ML-DFT (r2SCAN) predicts that SrCuO2 [No. 123] has a bulk modulus of 127 GPa.